Estimates, from a fitted model

# ML-estimated atomic volume [Å³]; ML-estimated Young's modulus E [GPa]; ML-estimated highest phonon frequency [cm⁻¹]; ML-estimated Debye temperature Θ_D [K]; ML-estimated bulk modulus K [GPa]
orthorhombic gold scandium oxide (AuScO3) (Pnma) 11.99 166 681 375 150
strontium nickel nitride (Sr2NiN2) 18.40 95 757 329 70
orthorhombic FNO2 (Imm2) 13.32 12.5 1949 191 8.0
B2Pb6SeO12 15.88 47.4 1252 205 44
potassium platinum sulfide (K2Pt3S4) 23.6 24.2 382 143 26
Rb4CuSi2O7 17.73 58 1012 302 48
CsBaPSe4 33.4 22.0 435 143 17
Mo3SO9 14.48 55 1050 305 40
europium iron selenide (Eu6Fe8Se15) 23.2 53 244 198 41
TmTeGa 25.7 74 201 213 52
C10H8Cl2I2N2Cd 15.27 13.7 3285 179 11
cadmium indium chloride (CdInCl4) 27.3 22.8 285 163 20
gadolinium oxide (Gd2O) 21.0 106 268 265 80
Ga5LuNi intermetallic 16.83 126 260 315 100
terbium lead iodide (Tb3PbI3) 34.2 46.1 166 158 32
Li4MgTeO6 9.24 155 711 602 100
Mg5Cu3 17.59 82 306 382 63
tetragonal barium cerium vanadium nitride (Ba2CeV2N6) (I4/mmm) 15.39 136 897 366 100
RbCo3As3O10F4 13.63 72 959 347 54
triclinic lithium cesium niobium oxide (Li4CsNbO5) (P-1) 12.47 97 795 423 63
AlH3NBr3 (Pbca) 20.6 15.3 2588 173 10
Pt0.47Co0.53 intermetallic 13.18 247 221 326 230
CdIn4Sb4Se 32.9 52 199 194 47
HfGe2N4 12.09 235 901 490 180
CrMnPC8O8 16.16 42.2 2001 347 44
In5H8AgI2B2 18.68 24.8 2146 170 21
Rb5Al3Se7 32.6 22.0 398 162 19
RbNaNbOF5 16.49 42.0 883 268 28
SrMg(SiO3)2 (R-3) 11.79 159 1068 593 110
CuIn3As2Te2 28.5 60 219 217 50
Ga2GeP4O14 12.55 97 1243 491 56
Zn2FePt4Se7 20.2 77 251 219 80